MgY₃CuAu₃Si₄ (#63) was studied in ML-r2SCAN, where its shear modulus equals 54 GPa.
Within ML-r2SCAN, C12H10Cl2N2O6 (P-1) is found to have a formation energy of -0.3 eV/atom.
A (100) slab of KSrHfTaN₄ (#129) (from the bulk band edges) was studied in ML-r2SCAN, where its ionization potential equals 3.1 eV.
Within ML-r2SCAN+rVV10, Si₇Te₇₇Se₁₆ glass (at.%) (remark: a learned potential made the glass) is found to have a formation energy of 0.1 eV/atom.
Within ML-r2SCAN, the YSe–GaN(0001̄) interface is found to have an interface energy of 0.6 J/m².
the LuB₂–InAlAs₂(001) interface was studied in ML-r2SCAN, where its interface energy equals 0.8 J/m².
N_{Te} in scandium sesquitelluride (#206) was studied in ML-r2SCAN with HSE06 band edges (remark: further charges may be stable), where its transition level above valence band (0/-1) equals 0.0 eV.
MgAl₂Fe₄Ru₃ (#5) was studied in ML-r2SCAN, where its formation energy equals -0.2 eV/atom.
Si₈GeC₉ (#44) was studied in ML-r2SCAN, where its predicted band gap equals 1.8 eV.
A (011) slab of Ir₃PdSi₄ (#6) was studied in ML-r2SCAN, where its surface energy equals 1.7 J/m2.
Within ML-HSE06, La₅Ga₂Te₂ (#38) is found to have a predicted band gap of 0.0 eV.
Within ML-r2SCAN+U+rVV10, KMgUBr₆ (#163) (temp. 300 K) is found to have an isotopically pure lattice thermal conductivity of 0.8 W/(m K).
the Ba(110)/rock salt-structured ZrN(110) interface was studied in ML-r2SCAN+rVV10 (remark: this method failed a lab check), where its work of separation equals 2.1 J/m².
Si on B's site in BAsO4 (P3121) (in the growth that favours it most) was studied in ML-r2SCAN with HSE06 band edges (remark: further charges may be stable), where its formation energy with Fermi level in mid gap equals 1.0 eV.
Within ML-r2SCAN with HSE06's shift, Zr₀.₄₂Y₀.₃Al₀.₂₈O₀.₈₅N₀.₅₇ glass (remark: a learned potential made the glass; this method failed a lab check) is found to have a predicted Tauc gap of 3.5 eV.
Nb₂O₅–Ta₂O₅–HfO₂ glass (50 mol% Nb₂O₅, 31.8 mol% Ta₂O₅, 18.2 mol% HfO₂) was studied in ML-r2SCAN+rVV10 (remark: a learned potential made the glass), where its Young's modulus equals 78 GPa.